Estimates for ideal, clean interfaces

crystal, theory, remark, work of separation [J/m²]
Pmc21 AlGaN2(100) [wurtzite (11-20)] on a R-3 BaSnF6(10-10) substrate, estimated r²SCAN+rVV10, -, 1.9
P6222 TaGe2(10-10) on a Fm-3m Ag(100) substrate, estimated r²SCAN+rVV10, -, 2
Pnma TiSi(110) on a Pm-3m Sr3SnO(110) substrate, estimated r²SCAN+rVV10, -, 1.6
Pm-3n V3Si(100) on a Pmmm KAuO2(001) substrate, estimated r²SCAN+rVV10, this method failed a lab check: work of separation, 0.4
C2/m TaAs2(10-1) on a Pnma Ni3B(010) substrate, estimated r²SCAN+rVV10, -, 3.4
Im-3m Mo(110) on P63/mmc Tc(0001), estimated r²SCAN+rVV10, -, 5.4
Pm-3m BaNbO3(110) on a Cmcm YGe(001) substrate, estimated r²SCAN+rVV10, -, 1.6
film of Mg(0001) on V-terminated VB2(0001) (aluminium diboride type), estimated r²SCAN+rVV10, "this method has passed no lab check, and failed one on pairs that react", 2.9
film of Pt(001) on HfSi(111) (FeB type), estimated r²SCAN+rVV10, "this method has passed no lab check, and failed one on pairs that react", 5.1
P-3m1 TiTe2(0001) on Fm-3m PbS(111), estimated r²SCAN+rVV10, this method failed a lab check: work of separation, 0.3
Pnma Ru4Si3(001) on P21/c Sr2B2O5(100), estimated r²SCAN+rVV10, this method failed a lab check: work of separation, 0.9
Cmcm LaRh(010) on Aem2 Bi2TeO5(100), estimated r²SCAN+rVV10, this method failed a lab check: work of separation, 1
Im-3m Cr(111) on a P42/nmc ZrO2(101) substrate, estimated r²SCAN+rVV10, this method failed a lab check: work of separation, 1.7
Fm-3m Li2O(111) on a F-43m BP(111)B substrate, estimated r²SCAN+rVV10, -, 1.3
P63/mmc Ru(10-10) on a P-3m1 CaMg2As2(10-11) substrate, estimated r²SCAN+rVV10, this method failed a lab check: work of separation, 2
I-42d CuInS2(101) on a Pmmm KAuO2(011) substrate, estimated r²SCAN+rVV10, -, 0.5